# Machine-learning estimates for materials that may not exist (not calculations)

We ran ML-r2SCAN+rVV10 on a film of cubic RuAl(110) on monoclinic Al<sub>2</sub>O<sub>3</sub>(100) and found that its minimum distance across the interface d<sub>min</sub> is 2.25 Å.
When a film of hexagonal TaSi<sub>2</sub>(10-10) on cubic HoHg(100) is calculated with ML-r2SCAN+rVV10, the minimum distance across the interface d<sub>min</sub> is 2.74 Å.
We ran ML-r2SCAN+rVV10 on a film of cubic LiBr(110) on tetragonal TiAl(101) and found that its minimum distance across the interface d<sub>min</sub> is 2.60 Å.
We ran ML-r2SCAN+rVV10 on a film of cubic KCl(100) on cubic KMgH<sub>3</sub>(100) and found that its minimum distance across the interface d<sub>min</sub> is 2.78 Å.